# Approximate values from a learned model for possibly hypothetical materials (not simulated directly)

ML-r2SCAN+U gives K₂LiVZn₂Ga₄ (P4mm) an electron effective mass for density of states calculations of 1.72 m_e.

ML-r2SCAN+rVV10 gives Tl₃K₂Br₅ (C2/m) an electron effective mass for density of states calculations of 0.95 m_e.

ML-r2SCAN+rVV10 gives P₄H₆Br₄O₇ (P1̄) an electron effective mass for density of states calculations of 6.8 m_e.

ML-r²SCAN gives cobalt metavanadate (Amm2) an electron effective mass for density of states calculations of 4.2 m_e.

ML-r2SCAN+U+rVV10 gives KPb₂VBr₈ (P3̄) an electron effective mass for density of states calculations of 6.0 m_e.

ML-r²SCAN gives Na₂CdF₄ (Fd3̄m) an electron effective mass for density of states calculations of 0.55 m_e.

ML-r²SCAN predicts that BaRa₂Nd₆Hf₂SiO₁₈ (P1) has an electron effective mass for density of states calculations of 1.17 m_e.

ML-r²SCAN gives Ti₈Cd₃PbO₂₀ (P3₁) an electron effective mass for density of states calculations of 8.1 m_e.

ML-r2SCAN+rVV10 predicts that K4MgSb2 (R-3m) has an electron effective mass for density of states calculations of 0.221 m_e.

ML-r2SCAN+rVV10 predicts that C₂₈H₃₂CdBr₂O₄P₂S₄ (P1̄) has an electron effective mass for density of states calculations of 6.8 m_e.

ML-r2SCAN+rVV10 predicts that SiH3O4PZn (R-3) has an electron effective mass for density of states calculations of 0.73 m_e.

ML-r²SCAN gives LiDyOSe (I222) an electron effective mass for density of states calculations of 1.32 m_e.

ML-r²SCAN gives Fe7Sc7F34 (C2/m) an electron effective mass for density of states calculations of 14.0 m_e.

ML-r2SCAN+rVV10 predicts that SrAg2O2 (I41/amd) has an electron effective mass for density of states calculations of 1.14 m_e.

ML-r2SCAN+rVV10 gives CsKRbTlI₄ (P2/m) an electron effective mass for density of states calculations of 0.86 m_e.

ML-r²SCAN predicts that K₂SrGaF₆ (P1̄) has an electron effective mass for density of states calculations of 0.99 m_e.

ML-r2SCAN+rVV10 gives CeAg₃I₇ (Cm) an electron effective mass for density of states calculations of 29 m_e.

ML-r²SCAN gives potassium thiogallate (C2/c) an electron effective mass for density of states calculations of 0.34 m_e.

ML-r2SCAN+rVV10 gives C₅H₆MnClN₄O₆ (P1̄) an electron effective mass for density of states calculations of 10.4 m_e.

ML-r²SCAN gives K₂RbYCl₃F₃ (P2₁/c) an electron effective mass for density of states calculations of 0.52 m_e.

ML-r2SCAN+rVV10 gives K₂Cr₂USe₆ (C2/m) an electron effective mass for density of states calculations of 1.54 m_e.

ML-r2SCAN+rVV10 predicts that Rb₅AgO₂S (P4/mmm) has an electron effective mass for density of states calculations of 1.55 m_e.

ML-r2SCAN+rVV10 gives Ba₃ScSb₃ (R3c) an electron effective mass for density of states calculations of 3.4 m_e.

ML-r2SCAN+rVV10 gives K2HgCl4 (Pnma) an electron effective mass for density of states calculations of 0.69 m_e.

ML-r2SCAN+rVV10 predicts that Cs₂NbSCl₅ (I4mm) has an electron effective mass for density of states calculations of 3.1 m_e.

ML-r²SCAN predicts that CsK2Rb2Ac2F11 (P21) has an electron effective mass for density of states calculations of 0.55 m_e.

ML-r2SCAN+rVV10 gives Ag₂SnSe₂S (Cmc2₁) an electron effective mass for density of states calculations of 0.086 m_e.

ML-r2SCAN+rVV10 predicts that C₁₀H₄Br₄N₂ (P1̄) has an electron effective mass for density of states calculations of 5.1 m_e.

ML-r²SCAN predicts that KAgInF6 (C2) has an electron effective mass for density of states calculations of 14.2 m_e.

ML-r²SCAN gives KAs₂Se₃ (R3̄m) an electron effective mass for density of states calculations of 0.93 m_e.

ML-r²SCAN predicts that K₂Hg₂Te₃RhO₁₃ (P1̄) has an electron effective mass for density of states calculations of 1.15 m_e.

ML-r2SCAN+U gives Ag₃Ca₂PaO₆ (C2/m) an electron effective mass for density of states calculations of 2.55 m_e.